Estimates, from a fitted model

# ML-estimated thermal conductivity k [W/(m K)]
Ta0.99Re0.01 = 51
Cu3NbS3.77Te0.23 = 3.24
Sb3Te10Pb3N = 0.50
TlGdTe2 = 0.86
ErCoSb = 2.31
CsAgI2 = 0.262
SrAs (space group #194) = 2.10
In6NbGeTe3Se7 = 0.60
Cu3NbS3.27Se0.73 = 2.89
HgFe3DyO7 = 2.85
Ba21Zn4Bi18 (space group C2/m) = 0.69
NiAl2 = 91
Nd2BeO4 = 2.75
Ga3Mn2Ge3H3O14 = 2.63
LiCaLuO3 (space group P-1) = 3.43
NbGaS4 = 2.31
KAs2 = 1.18
Sr2.94Ca0.06Ga2As4 = 1.31
SiCd2 (space group #225) = 10.5
Ni2Ge = 22.0
Tl0.97Rb0.03AgTe (space group #62) = 0.292
MoIn2N4 = 10.2
Sc0.17Yb1.83Si2O7 = 4.26
CeOSbS2 = 0.91
Cu4Eu2Li6Si3As10 = 2.15
SnMgP2 = 7.8
Sr0.99Ba0.01Cl2 = 1.93
MnRbS4 = 1.45
TiNa4O4 = 2.43
SeGe3 = 6.8
Na0.11Li0.44InAg0.4Te2 = 0.93
Zr0.91Y0.09O1.926 (space group #225) = 3.13